Machine-learning estimates, not calculations

Task: estimate the ML-predicted HSE06 hybrid DFT result for As on O's site next to Ba on Al's site in θ-Al2O3 (C2/m) (remark: shallow levels aren't counted).
Answer: (−/2−) defect level above the top of the valence band 4.11 eV

Q: What does ML-HSE06 hybrid DFT give for W on Zr's site next to Y on Zr's site in monoclinic ZrO2 (P21/c) (remark: shallow levels aren't counted)?
A: The (0/−) defect level below the bottom of the conduction band is 1.47 eV.